a-(SiO<sub>2</sub>)<sub>0.658</sub>(Al<sub>2</sub>O<sub>3</sub>)<sub>0.262</sub>(La<sub>2</sub>O<sub>3</sub>)<sub>0.081</sub>; ML-r²SCAN (remark: a learned potential made the glass); zero-frequency dielectric constant 8
a-(SiO<sub>2</sub>)<sub>0.837</sub>(P<sub>2</sub>O<sub>5</sub>)<sub>0.11</sub>(Al<sub>2</sub>O<sub>3</sub>)<sub>0.052</sub>; ML-r²SCAN (remark: a learned potential made the glass); zero-frequency dielectric constant 4.0